Within ML-DFT-r2SCAN, SrIr3Cu2 [P6/mmm] is found to have an estimated VBM–CBM gap of 0.00 eV.
Na2YGaS6 [R3] was studied in ML-r2SCAN+rVV10, where its estimated VBM–CBM gap equals 1.97 eV.
Co3Cu [R-3m] was studied in ML-DFT-r2SCAN, where its estimated VBM–CBM gap equals 0.00 eV.
Within ML-DFT-r2SCAN, Rb3AcSb2O6 [P-3m1] is found to have an estimated VBM–CBM gap of 3.43 eV.
YThPO2 [C2/m] was studied in ML-r2SCAN+rVV10, where its estimated VBM–CBM gap equals 1.16 eV.
SrAlSiN3 [Cc] was studied in ML-r2SCAN+rVV10, where its estimated VBM–CBM gap equals 3.84 eV.
Cr2HfGa2 [Immm] was studied in ML-DFT-r2SCAN, where its estimated VBM–CBM gap equals 0.00 eV.
Within ML-DFT-r2SCAN, Lu2Mg4SnO9 [Cmc2_1] is found to have an estimated VBM–CBM gap of 3.53 eV.